# Estimates from a network trained on simulations for known or invented materials

Li on Be's site in Cd3BeS4 (P-43m) (in the growth that favours it most) was studied in ML-r2SCAN with HSE06 band edges (remark: further charges may be stable), where its formation energy with Fermi level in mid gap equals 0.09 eV.
Within an ML model of the study of a defect (r2SCAN, against HSE06's band edges), interstitial P in ScAl7N8 (Cm) (remark: further charges may be stable) is found to have a defect's formation energy in mid-gap, under the growth that favours it of 5.78 eV.
Interstitial H in CdSb2 (I4122) was studied in an ML model of the study of a defect (r2SCAN+rVV10, against HSE06's band edges) (remark: further charges may be stable), where its defect's formation energy in mid-gap, under the growth that favours it equals 1.13 eV.
P at the Si position (PSi) in SiS2 (P21/c) (in the growth that favours it most) was studied in ML-r2SCAN+rVV10 with HSE06 band edges (remark: further charges may be stable), where its formation energy with Fermi level in mid gap equals 0.69 eV.
A F vacancy (VF) in SrSnF6 (Fm-3m) (in the growth that favours it most) was studied in ML-r2SCAN with HSE06 band edges (remark: further charges may be stable), where its formation energy with Fermi level in mid gap equals 0.69 eV.
Br at the S position (BrS) in Sb2AsS2 (C2/m) (in the growth that favours it most) was studied in ML-r2SCAN+rVV10 with HSE06 band edges (remark: further charges may be stable), where its formation energy with Fermi level in mid gap equals 0.54 eV.
A Te-on-In antisite defect (TeIn) in In2Te3 (Cc) (in the growth that favours it most) was studied in ML-r2SCAN+rVV10 with HSE06 band edges (remark: further charges may be stable), where its formation energy with Fermi level in mid gap equals 1.04 eV.
Within ML-r2SCAN with HSE06 band edges, a H interstitial defect (H_i) in MoO3 (P63) (in the growth that favours it most) (remark: further charges may be stable) is found to have a formation energy with Fermi level in mid gap of -0.40 eV.
I at the Se position (ISe) in FeSbSe (P21/c) (in the growth that favours it most) was studied in ML-r2SCAN with HSE06 band edges (remark: further charges may be stable), where its formation energy with Fermi level in mid gap equals 1.94 eV.
Within an ML model of the study of a defect (r2SCAN+rVV10, against HSE06's band edges), Bi at the As position (BiAs) in uzonite (As4S5) (remark: further charges may be stable) is found to have a defect's formation energy in mid-gap, under the growth that favours it of 0.37 eV.
Mn at the Al position (MnAl) in ordered Ga0.125Al0.875N (Cm) was studied in an ML model of the study of a defect (r2SCAN, against HSE06's band edges) (remark: further charges may be stable), where its defect's formation energy in mid-gap, under the growth that favours it equals 1.45 eV.
As on S's site in Ag2CdSnSe3S (Cm) (in the growth that favours it most) was studied in ML-r2SCAN+rVV10 with HSE06 band edges (remark: further charges may be stable), where its formation energy with Fermi level in mid gap equals 1.20 eV.
A S vacancy (VS) in BaCSiS4 (P21/m) (in the growth that favours it most) was studied in ML-r2SCAN+rVV10 with HSE06 band edges (remark: further charges may be stable), where its formation energy with Fermi level in mid gap equals 2.09 eV.
A Ga vacancy (VGa) in Ba2GaSiN (P21/m) (in the growth that favours it most) was studied in ML-r2SCAN+rVV10 with HSE06 band edges (remark: further charges may be stable), where its formation energy with Fermi level in mid gap equals 0.85 eV.
Within ML-r2SCAN+rVV10 with HSE06 band edges, an Ag vacancy (Vac_Ag) in AgVSe2 (Pbcm) (in the growth that favours it most) (remark: further charges may be stable) is found to have a formation energy with Fermi level in mid gap of 0.07 eV.
A H interstitial defect (H_i) in triclinic CaGe2O5 (in the growth that favours it most) was studied in ML-r2SCAN with HSE06 band edges (remark: further charges may be stable), where its formation energy with Fermi level in mid gap equals 0.30 eV.
In at the P position (InP) in IrPTe (Pbca) (in the growth that favours it most) was studied in ML-r2SCAN with HSE06 band edges (remark: further charges may be stable), where its formation energy with Fermi level in mid gap equals 1.57 eV.
Within ML-r2SCAN with HSE06 band edges, N on Se's site in BiCuPdSe3 (P212121) (in the growth that favours it most) (remark: further charges may be stable) is found to have a formation energy with Fermi level in mid gap of 3.39 eV.
Within an ML model of the study of a defect (r2SCAN, against HSE06's band edges), As on P's site in CdZnGe2P4 (I-4) (remark: further charges may be stable) is found to have a defect's formation energy in mid-gap, under the growth that favours it of 0.11 eV.
Within ML-r2SCAN+rVV10 with HSE06 band edges, N on S's site in Ru4SeS7 (R3) (in the growth that favours it most) (remark: further charges may be stable) is found to have a formation energy with Fermi level in mid gap of 3.11 eV.
Si on Pd's site in PdS (P42/m) (in the growth that favours it most) was studied in ML-r2SCAN with HSE06 band edges (remark: further charges may be stable), where its formation energy with Fermi level in mid gap equals 0.52 eV.
Within an ML model of the study of a defect (r2SCAN+rVV10, against HSE06's band edges), N at the O position (NO) in Li6ZnO4 (P42/nmc) (remark: further charges may be stable) is found to have a defect's formation energy in mid-gap, under the growth that favours it of 2.65 eV.
Within ML-r2SCAN+rVV10 with HSE06 band edges, Be at the Al position (BeAl) in AgMg2AlTe4 (I-42m) (in the growth that favours it most) (remark: further charges may be stable) is found to have a formation energy with Fermi level in mid gap of 0.17 eV.
A Ga interstitial defect (Ga_i) in eulytine (Bi4Si3O12) was studied in an ML model of the study of a defect (r2SCAN, against HSE06's band edges) (remark: further charges may be stable), where its defect's formation energy in mid-gap, under the growth that favours it equals 3.10 eV.